Task: estimate the ML-r²SCAN, quasi-harmonic to first order result for NbOF3 [P212121].
Answer: direction-averaged linear expansion coefficient α_L(300 K) computed with the r2SCAN functional 21 ×10⁻⁶ K⁻¹

Q: What does ML-r²SCAN+rVV10 give for amorphous phosphorus-hydrogen (66 at.% P and 34 at.% H, 1.698 g/cc) (remark: a learned potential made the glass)?
A: The E-modulus is 28 GPa.

Q: What does an ML model of the study of adsorption in HSE06 (starting from r²SCAN's structures) give for a (0001) slab of Nb3Sn2Ge3 [P63/mcm, No. 193]?
A: The DFT-HSE06 adsorption energy of atomic chlorine is -0.5 eV.

Task: estimate the ML-r²SCAN+rVV10 result for Ta(110) in contact with Ga2O3(100) (β-gallia structure) (remark: this method failed a lab check).
Answer: ideal work of separation 2.0 J/m²

Q: What does ML-r²SCAN+rVV10 give for the (2-1-12) surface of Li2H6Pd3RhAu [P-31m]?
A: The work function φ is 4.4 eV.

Q: What does ML-r²SCAN+rVV10 with HSE06 band edges give for Os(0001) on Sr2TiO4(001) (K2NiF4 structure)?
A: The electron barrier height is 1.0 eV.

Task: estimate the ML-r2SCAN result for amorphous Al20.7Si17.7La3.8O28.9N28.9 (remark: a learned potential made the glass).
Answer: static relative permittivity 10

Task: estimate the ML-r²SCAN+rVV10 result for the (11-20) surface of BaNd2Te4 [P31] (remark: 4f levels left out).
Answer: valence band maximum below the vacuum level 4.9 eV

Q: What does ML-r²SCAN+rVV10 with HSE06 band edges give for Au(001) in contact with Hf-terminated SrHfO3(010) (orthorhombic perovskite type)?
A: The electron barrier height is 3.1 eV.

Q: What does ML-r2SCAN give for Sb in Ru at 750 K?
A: The free energy of grain boundary segregation is -0.8 eV.

Q: What does ML-r2SCAN give for Ni3S7O20 [C2/m]?
A: The compression modulus is 34 GPa.

Q: What does ML-r²SCAN+rVV10 give for HgY2Se4 [P-1, No. 2] (temperature: 300)?
A: The average lattice thermal conductivity κ_L at 300 K without isotope scattering (Boltzmann transport equation, r2SCAN) is 1.2 W/(m·K).

Task: estimate the ML-r²SCAN+rVV10 result for Al6ZnTe8S2 [Fd-3m, No. 227].
Answer: effective mass of holes 0.7 mₑ

Task: estimate the ML-r²SCAN+rVV10 with HSE06 band edges result for the RhTe2/ML ZrSe2 contact (remark: this method failed a lab check).
Answer: electron barrier height 0.3 eV

Task: estimate the ML-r2SCAN result for ScRhO3 [R3c, No. 161].
Answer: r2SCAN electronic dielectric constant 8.0

Task: estimate the ML-RPBE result for a (001) slab of Mn3Ge [P4mm, No. 99].
Answer: O adsorption energy (RPBE) -0.9 eV

Task: estimate the ML-r²SCAN+rVV10 result for a (110) slab of TaC4 [C2/c, No. 15].
Answer: work function φ 4.4 eV

Q: What does ML-r²SCAN+rVV10 give for P4/mmm FePd(001) on P6/mmm CoSn(10-10) (remark: this method failed a lab check)?
A: The ideal work of separation is 3.7 J/m².

Task: estimate the ML-r²SCAN with HSE06 band edges result for the CuS2/InGaP2(001) metal-semiconductor junction (remark: this method failed a lab check).
Answer: electron barrier height 0.8 eV

Q: What does ML-r2SCAN give for the Ta2Si/Ga2AsSb(001) metal-semiconductor junction?
A: The interfacial energy per unit area (γ_int) is 1.3 J/m².

Task: estimate the ML-r²SCAN+rVV10 result for a (0001) slab of LiPt2S3 [P-3m1, No. 164].
Answer: surface formation energy 0.4 J/m²

Task: estimate the ML-r2SCAN result for the Fe/6H-SiC(0001) metal-semiconductor junction.
Answer: interfacial energy per unit area (γ_int) 4.3 J/m²

Task: estimate the ML-r²SCAN+rVV10 result for K2TeSe2 [Cmc21, No. 36] (remark: without LO-TO splitting).
Answer: maximum zone-center phonon frequency (no LO-TO splitting) 210 cm⁻¹

Q: What does ML-r2SCAN give for Al3In3Ni10Ir [Pm, No. 6]?
A: The plasma energy ħω_p is 3.2 eV.